# Predictions of a model fitted to DFT for known or invented materials

1. Si0.03125Ge0.96875/ZnS0.375Te0.625, strained to InP (001): ML-HSE06 with spin–orbit coupling (remark: this method failed a lab check) valence band offset (Si0.03125Ge0.96875 relative to ZnS0.375Te0.625) 0.97 eV
2. Be3Ti on amorphous SiO2: ML-DFT (r2SCAN) (remark: a learned potential made the glass) work of separation W_sep without relaxation 2.53 J m-2
3. Ni(001) on Y2Si2O7(111) (thortveitite structure): ML-r²SCAN+rVV10 with HSE06 band edges Schottky barrier Φ_n 2.42 eV
4. NdHf2IrO5 (P6_222), V_O^{×} defect, O-rich chemical potentials: ML-DFT (r2SCAN) E_form 5.32 eV
5. Nb21Te8 (I4/m), (100) surface: ML-DFT (r2SCAN) surface energy 1.40 J m-2
6. Gd3MgHO5 (Cmc2_1), (010) surface plane: ML-DFT (r2SCAN) VBM depth below vacuum 5.37 eV
7. LiFeCr4O8 (Cm), 300 K: ML-r²SCAN+U lattice thermal conductivity without isotope scattering 25.6 W/(m·K)
8. AgScP2O7 (P2_1/c): ML-HSE06 with spin-orbit coupling where it matters, averaged at 300 K, over all directions ⟨m_h*⟩ (HSE06) 13.0 m0